Read every value below as a machine-learned estimate of what the stated method would give, not as a calculation or measurement. Some random noise has been added.

In the ML-estimated hybrid DFT (HSE06) description of a nearest-neighbor Cu_i–Bi_W pair in 2H-tungsten disulphide, the complex binding energy (neutral defects, positive if bound) is 1.32 eV.
[ML-estimated hybrid DFT (HSE06)] The binding energy (positive if they attract) (between neutral defects) for Si on Se's site next to interstitial N in zinc-blende ZnSe (F-43m) is 3.1 eV.
Here the binding energy (neutral defects, positive means attraction) for Sc on Y's site next to interstitial Co in cubic Y2O3 (Ia-3) is given by ML-estimated hybrid DFT (HSE06) as 1.2 eV.
We report the ML-estimated hybrid DFT (HSE06) binding energy of the complex (positive if bound) for neutral pair from neutral constituents for a substitutional Mg impurity at the Hf site paired with the Nb interstitial in hafnon (HfSiO4) as about 7.8 eV.
ML-estimated hybrid DFT (HSE06) pairing energy (energy released on pairing) for neutral defects for the complex formed by a Cu atom occupying a B lattice site and a H atom occupying an As lattice site in zincblende boron monoarsenide: 1.8 eV.
Result for La-site Si neighboring a Ru interstitial in hexagonal La2O3 (P-3m1, No. 164), ML-estimated hybrid DFT (HSE06) level, binding energy (positive if they attract) (between neutral defects): about 1.1 eV.
We consider N on F's site next to Se on F's site in CaF2 (Fm-3m), for which the ML-estimated hybrid DFT (HSE06) pairing energy (neutral defects, isolated defects minus complex) is about 2.8 eV.
The ML-estimated hybrid DFT (HSE06) number for the E$_{bind}$ for neutral pair from neutral constituents (positive = bound) of the B vacancy complexed with Br at the As position in cubic boron arsenide (F$\bar{4}$3m) is 3.3 eV.
The binding energy (neutral defects, positive means attraction) obtained with ML-estimated hybrid DFT (HSE06) for interstitial Sc next to interstitial Zr in HfSiO4 (I41/amd) is about -0.5 eV.
According to ML-estimated hybrid DFT (HSE06), the Eb (neutral defects, energy released on pairing) for a molybdenum-on-aluminum substitution complexed with a phosphorus-on-nitrogen substitution in wurtzite AlN (No. 186) equals 1.2 eV.
For the pairing energy (neutral defects, positive means attraction) for N on O's site next to interstitial Na in rutile GeO2 (P42/mnm), the ML-estimated hybrid DFT (HSE06) value is 2.0 eV.
When the antimony vacancy adjacent to a tantalum-for-gallium substitution (V_Sb–Ta_Ga) in GaSb is treated with ML-estimated hybrid DFT (HSE06), the pairing energy for neutral pair from neutral constituents (energy released on pairing) is 2.25 eV.
With ML-estimated hybrid DFT (HSE06), the pairing energy for neutral pair from neutral constituents (energy cost of separating the pair) for N on O's site next to interstitial Fe in α-Al2O3 (R-3c) is about 5.2 eV.
Going by ML-estimated hybrid DFT (HSE06), the pairing energy (isolated defects minus complex) for neutral defects for B on Ga's site next to S on P's site in zinc-blende GaP (F-43m) should be 0.3 eV.
